Estimated by a model fitted to DFT

At the ML-estimated HSE06 level, interstitial Cu next to interstitial N in monoclinic HfO2 [P21/c] shows a binding energy of the complex ((Cu_i-N_i)^{×} formed from Cu_i^{•} + N_i′, > 0 is attractive) of 0.86 eV.

At the surrogate HSE06 level, the Al_C–F_i complex in C [Fd-3m, no. 227] shows a binding energy of the complex ((Al_C-F_i)′′ formed from Al_C′ + F_i′, > 0 is attractive) of -0.97 eV.

At the ML-predicted HSE06 level, the Cd_Hf–N_O complex in ordered Hf0.5Zr0.5O2 [Pc, no. 7] (an ordered alloy) shows a binding energy of the complex ((Cd_Hf-N_O)^{•} formed from Cd_Hf′′ + N_O^{•••}, > 0 is attractive) of 2.09 eV.

At the ML-HSE06 level, the N_i–Ni_i complex in wurtzite GaN [P6_3mc, no. 186] shows a binding energy of the complex ((N_i-Ni_i)^{×} formed from N_i^{×} + Ni_i^{×}, > 0 is attractive) of 0.95 eV.